Estimates, from a fitted model

# ML-estimated heat of formation [eV/atom]; ML-estimated Debye temperature [kelvin]
Cr2NiTe4 = -0.35 205
Ir0.22Cr0.78O2 = -1.78 604
NdBN2 = -1.45 446
Ru4Nb = -0.11 423
Cu6Sb4S9 = -0.29 256
Ce0.9Sm0.1O1.925 = -3.81 448
CrSeO4 = -1.47 446
NdCl3O9 = -0.75 264
Y5Si4 = -0.85 366
Mn0.95Ni0.05B2 [P6/mmm, no. 191] = -0.23 834
CaRh6 = -0.12 400
HfS2O8 = -2.14 439
Fe4TiBa4O12 = -2.60 410
ZnN6 [Fddd, no. 70] = 0.51 257
Ca2GeSe4 = -1.41 236
NaSn2S4PO19 = -1.75 365